Approximate values: calculated results with some random noise added.

Entry for In_i diffusion in monoclinic hafnium(IV) oxide (P2_1/c, q = +1): approximate DFT-r2SCAN upper bound on the migration barrier (in all three dimensions) = 2.36 eV.
In this work, the upper bound on the migration barrier (in all three dimensions) for the La–vacancy pair moving on the Zr sublattice in monoclinic zirconium(IV) oxide (P2_1/c, q = -5) at the approximate DFT-r2SCAN level is 4.3 eV.
When Cl migration by the interstitial mechanism in Ga2O3 (C2/m, β-phase, charge +1) is treated with approximate DFT-r2SCAN, the upper bound on the migration barrier (within the (2 0 -1) plane) is 2.24 eV.
The approximate DFT-r2SCAN value of the upper bound on the migration barrier (in all three dimensions) for Ta migration by the interstitial mechanism in SnO2 (P42/mnm, rutile, charge +5) (remark: r2SCAN's barrier changed by -0.42 eV from the smaller supercell to the larger, so it may not be converged in the cell's size; The lowest form's or the saddle's largest moves, in the smaller cell and then in HSE06, add up to over 0.8 Å, so HSE06's value is less sure) is 1.89 eV.
The value we adopt for the approximate DFT-r2SCAN upper bound on the migration barrier (in all three dimensions) of C_i diffusion in rhombohedral yttrium oxide fluoride (R-3m, q = -2) (remark: At the highest saddle the closed shell isn't the lowest electronic state) is about 3.76 eV.
The approximate DFT-r2SCAN data give the upper bound on the migration barrier (in all three dimensions) for the Si–vacancy pair moving on the Ta sublattice in WC-type tantalum(III) nitride (P-6m2) as about 4.7 eV.
Estimated upper bound on the migration barrier (within the (0 1 0) plane) for W migration by the interstitial mechanism in HfO2 (Pca21, polar orthorhombic, charge +2) (approximate DFT-r2SCAN): 3.4 eV.
The approximate DFT-r2SCAN value of the upper bound on the migration barrier (in all three dimensions) for In_i diffusion in corundum aluminum(III) oxide (R-3c, q = +1) is 2.40 eV.
As for Au migration by the interstitial mechanism in ZrO2 (P21/c, monoclinic, charge +3), the upper bound on the migration barrier (in all three dimensions) with approximate DFT-r2SCAN comes out at about 3.73 eV.
The predicted upper bound on the migration barrier (within the (0 1 0) plane) for Ti_i diffusion in ordered ferroelectric Hf0.5Zr0.5O2 (Pc, q = +4) (remark: The lowest form's or the saddle's largest moves, in the smaller cell and then in HSE06, add up to over 0.8 Å, so HSE06's value is less sure), using approximate DFT-r2SCAN, is 3.2 eV.
[approximate DFT-r2SCAN] The upper bound on the migration barrier (in all three dimensions) for Cr_i diffusion in orthorhombic yttrium(III) fluoride (Pnma, q = 0, unpaired electrons: 4) is about 1.34 eV.
Evaluating the upper bound on the migration barrier (in all three dimensions) for Hf_i diffusion in θ-aluminum(III) oxide (C2/m, q = +4) (remark: The lowest form distorts the whole of the smaller supercell, so paths through it had only the larger one's lighter search; In r2SCAN a form with the displaced host atom further from the guest, or the host further rearranged, lies up to 0.3 eV below the lowest compact form) with approximate DFT-r2SCAN gives 3.1 eV.
The approximate DFT-r2SCAN functional places the upper bound on the migration barrier (in all three dimensions) for Mg_i diffusion in hexagonal lanthanum sesquioxide (P-3m1, q = +2) (remark: The lowest form's or the saddle's largest moves, in the smaller cell and then in HSE06, add up to over 0.8 Å, so HSE06's value is less sure) at 1.97 eV.
For As_i diffusion in β-gallium sesquioxide (C2/m, q = +3), the upper bound on the migration barrier (within the (1 0 0) plane) expected from approximate DFT-r2SCAN is about 2.0 eV.
For Ru_i diffusion in 4H-carborundum (P6_3mc, q = 0), the approximate DFT-r2SCAN upper bound on the migration barrier (in all three dimensions) is 2.6 eV.
